Estimates, from a fitted model

# ML-estimated band gap [electron volts]; ML-estimated modulus of compression [GPa]; ML-estimated energy of formation [eV/atom]; ML-estimated mean atomic volume [Å³]
PrMoO4Cl: 3.2 62 -2.68 16.86
tetragonal YLa2BrO4 (P4/mmm): 4.7 75 -3.63 18.27
Li3GaH6: 4.1 23.9 -0.22 9.34
CaNbI0.2N0.8O2: 2.2 125 -2.56 13.95
Rb2Ce(PO4)2: 2.5 47.3 -2.91 16.53
CsC0.6Sn0.4I3: 1.4 10.6 -0.72 43.0
Ti4In2O11: 3.3 186 -2.87 11.26
CsCd0.4Eu0.6AsS3: 2.0 25.9 -1.16 28.9
Cd0.91Mg0.09Te: 1.7 41.1 -0.55 33.3
BaB2MoO6: 1.7 89 -2.67 12.41
Zn0.66Cd0.34S: 3.1 71 -0.94 21.4
Cs2AgBi0.13Sb0.87Br6: 2.1 22.9 -1.23 35.8
Nd2Cr2BrO9: 2.3 74 -2.54 15.84
Cs2SnBr4.75Te1.25: 1.7 11.4 -1.27 38.0
Mg2YTaO6: 4.9 160 -3.36 11.44
CsCd2Sn3As5: 0.55 38.2 -0.23 28.5